Estimated by a model fitted to DFT

monoclinic HfO2 in P21/c, interstitial N next to interstitial N by ML-predicted HSE (remark: shallow levels aren't counted) => transition level above valence band (-4/-6) 4.27 eV